Estimates for ideal, clean interfaces

At the ML-estimated r2SCAN+rVV10 level, Ba(110) on a SrHfO₃(001) substrate (remark: this method failed a lab check: a work of adhesion's change between two substrates) shows a reversible work per unit area to separate the interface into two free surfaces of 0.9 J/m². According to ML-estimated r2SCAN+rVV10, α-W(100)/face-centered cubic Au(110) has a work per unit area to separate the interface into two free surfaces of 3.9 J/m². At the ML-estimated r2SCAN+rVV10 level, hexagonal Sr(101̄0)/hexagonal Ru₇B₃(0001) shows a work per unit area to separate the interface into two free surfaces of 2.8 J/m². According to ML-estimated r2SCAN+rVV10, hexagonal NbN(101̄1)/cubic ZrRu(111) has a work per unit area to separate the interface into two free surfaces of 4.3 J/m². At the ML-estimated r2SCAN+rVV10 level, F-43m GaN(100) on Fm-3m SnTe(100) shows a work per unit area to separate the interface into two free surfaces of 2.9 J/m². At the ML-estimated r2SCAN+rVV10 level, Au(111) on a LaScO₃(010) substrate (remark: this method failed a lab check: a work of adhesion's change between two substrates) shows a reversible work per unit area to separate the interface into two free surfaces of 1.1 J/m². At the ML-estimated r2SCAN+rVV10 level, cubic ErSb(100)/cubic ScPdSb(100) (remark: this method failed a lab check: work of separation) shows a work per unit area to separate the interface into two free surfaces of 1.8 J/m². According to ML-estimated r2SCAN+rVV10, MAX-phase Zr₂InN(0001)/tetragonal TaTe₄(100) has a work per unit area to separate the interface into two free surfaces of 2.2 J/m². According to ML-estimated r2SCAN+rVV10, Pm-3m LaMg(100) on P212121 BaGeO3(001) (remark: this method failed a lab check: work of separation) has a work per unit area to separate the interface into two free surfaces of 0.8 J/m². At the ML-estimated r2SCAN+rVV10 level, TiN(001) on a PtCoO₂(011̄2) substrate (remark: this method has passed no lab check, and failed one on pairs that react) shows a reversible work per unit area to separate the interface into two free surfaces of 2 J/m². According to ML-estimated r2SCAN+rVV10, I4/mmm Mn2Au(103) on P-6m2 WC(10-11) has a work per unit area to separate the interface into two free surfaces of 3.6 J/m². At the ML-estimated r2SCAN+rVV10 level, monoclinic CuAl(101̄)/tetragonal BaTiO₃(100) (remark: this method failed a lab check: work of separation) shows a work per unit area to separate the interface into two free surfaces of 1.8 J/m². According to ML-estimated r2SCAN+rVV10, rhombohedral AgScO₂(011̄2)/rhombohedral NaTlO₂(101̄4) has a work per unit area to separate the interface into two free surfaces of 1.4 J/m². According to ML-estimated r2SCAN+rVV10, hexagonal Hf₅Ge₃(101̄1)/orthorhombic TiGe₂(111) has a work per unit area to separate the interface into two free surfaces of 3.3 J/m². At the ML-estimated r2SCAN+rVV10 level, tetragonal Ni₃P(110)/rhombohedral KYS₂(101̄4) (remark: this method failed a lab check: work of separation) shows a work per unit area to separate the interface into two free surfaces of 1 J/m². According to ML-estimated r2SCAN+rVV10, tetragonal NbP(001)/face-centered cubic Pb(100) has a work per unit area to separate the interface into two free surfaces of 2.3 J/m². At the ML-estimated r2SCAN+rVV10 level, hexagonal WC(112̄0)/rhombohedral LaSb₅O₁₂(101̄4) (remark: this method failed a lab check: work of separation) shows a work per unit area to separate the interface into two free surfaces of 2.3 J/m². At the ML-estimated r2SCAN+rVV10 level, α-Ta(110)/fcc Cu(100) shows a work per unit area to separate the interface into two free surfaces of 4 J/m². At the ML-estimated r2SCAN+rVV10 level, orthorhombic CaTi₂O₄(010)/trigonal BaMg₂As₂(0001) (remark: this method failed a lab check: work of separation) shows a work per unit area to separate the interface into two free surfaces of 1.2 J/m². At the ML-estimated r2SCAN+rVV10 level, α-W(111)/tetragonal TaMoN(001) shows a work per unit area to separate the interface into two free surfaces of 2.7 J/m². According to ML-estimated r2SCAN+rVV10, GaSe(0001) (P6₃/mmc)/tetragonal ZnCN₂(110) has a work per unit area to separate the interface into two free surfaces of 0.3 J/m². At the ML-estimated r2SCAN+rVV10 level, tetragonal CuAl₂(110)/hexagonal Re(0001) shows a work per unit area to separate the interface into two free surfaces of 4.5 J/m². According to ML-estimated r2SCAN+rVV10, Li(110) on a TiSi-ended Ti₅Si₃(101̄1) substrate (remark: this method has passed no lab check, and failed one on pairs that react) has a reversible work per unit area to separate the interface into two free surfaces of 1.9 J/m². According to ML-estimated r2SCAN+rVV10, rhombohedral PdCoO₂(0001)/trigonal SiO₂(101̄0) (remark: this method failed a lab check: work of separation) has a work per unit area to separate the interface into two free surfaces of 3.3 J/m². According to ML-estimated r2SCAN+rVV10, orthorhombic V₂C(110)/monoclinic InNbO₄(110) (remark: this method failed a lab check: work of separation) has a work per unit area to separate the interface into two free surfaces of 3.6 J/m². According to ML-estimated r2SCAN+rVV10, hexagonal Ta₄AlC₃(0001)/hexagonal AlN(0001)B (remark: this method failed a lab check: work of separation) has a work per unit area to separate the interface into two free surfaces of 4.2 J/m². According to ML-estimated r2SCAN+rVV10, Cu3Au-type NbIr₃(100)/sulvanite-type Cu₃VSe₄(100) (remark: this method failed a lab check: work of separation) has a work per unit area to separate the interface into two free surfaces of 2 J/m². According to ML-estimated r2SCAN+rVV10, α-Ge₃N₄(101̄0)/rhombohedral CuAlO₂(011̄2) has a work per unit area to separate the interface into two free surfaces of 1.4 J/m². At the ML-estimated r2SCAN+rVV10 level, Im-3m Cr(100) on F-43m ZrCoBi(100) (remark: this method failed a lab check: work of separation) shows a work per unit area to separate the interface into two free surfaces of 2.3 J/m². According to ML-estimated r2SCAN+rVV10, hexagonal AlB₂(101̄2)/cubic RbH(110) (remark: this method failed a lab check: work of separation) has a work per unit area to separate the interface into two free surfaces of 0.6 J/m². At the ML-estimated r2SCAN+rVV10 level, rhombohedral RbTbS₂(0001)/cubic BaSnO₃(100) shows a work per unit area to separate the interface into two free surfaces of 0.5 J/m². At the ML-estimated r2SCAN+rVV10 level, rhombohedral LiPb(101̄1)/cubic AlP(110) (remark: this method failed a lab check: work of separation) shows a work per unit area to separate the interface into two free surfaces of 0.9 J/m².